- VRhTe₄ homobilayer: ML-r2SCAN+rVV10 (remark: this method failed a lab check) separation energy per unit area 0.417 J/m2
- Si0.03125Ge0.96875/Si0.1875Ge0.8125 on GaAs(110): ML-HSE06+SOC (remark: this method failed a lab check) valence-band edge of Si₀.₀₃₁₂₅Ge₀.₉₆₈₇₅ above that of Si₀.₁₈₇₅Ge₀.₈₁₂₅ 0.10 eV
- Tl₂SnTe₂S₆ in P3̄, trigonal, (0001)-oriented surface: ML-r2SCAN+rVV10 VBM depth below vacuum 5.09 eV
- Cr₂CoNi₄Se₈ in Pbcm, orthorhombic: ML-r2SCAN meta-GGA ΔE_f -0.46 eV per atom
- Cs₂OsO₃ in P6₃/mmc, hexagonal: ML-r2SCAN meta-GGA (remark: without LO-TO splitting) highest Γ-point phonon frequency 873 cm⁻¹
- P solute in Pd at 750 K: ML-r2SCAN meta-GGA free energy of grain boundary segregation -1.26 eV
- AcPu₂N₄ in Fd3̄m, cubic: ML-HSE06 hybrid DFT predicted bandgap 0.15 eV
- Ti₆Ga₂N in P3̄m1, trigonal, (0001)-oriented surface: ML-r2SCAN meta-GGA work function Φ 4.34 eV
- a-SiO₂/IrCu interface: ML-r2SCAN meta-GGA (remark: a learned potential made the glass; this method failed a lab check) metal gate effective work function 4.27 eV
- Y₆Sc₂SeS₃O₈ in P2₁/c, monoclinic: ML-r2SCAN meta-GGA ΔE_f -3.43 eV per atom
- AgHg₂InSe₄ in I4̄, tetragonal: ML-r2SCAN+rVV10 ΔE_f -0.36 eV per atom
- B₆P(101̄1) [R3̄m] covered by Mg(0001) [P6₃/mmc]: ML-r2SCAN+rVV10 with HSE06 band edges (remark: this method failed a lab check) Schottky barrier Φ_n 1.26 eV
- Ca₃Ni₇Ga₂ in R3̄m, rhombohedral: ML-r2SCAN meta-GGA shear modulus 51 GPa
- amorphous Si73Al21Y6 oxide: ML-HSE06 hybrid DFT (remark: a learned potential made the glass) predicted energy gap including band tails 5.97 eV
- P-6m2 NbN(10-10) on P42/mnm RuO2(110): ML-r2SCAN+rVV10 (remark: this method failed a lab check) work of separation per unit area 1.42 J/m2
- Sr₃AsP in Pnma, orthorhombic, (120)-oriented surface, from the bulk band edges: ML-r2SCAN meta-GGA VBM depth below vacuum 2.92 eV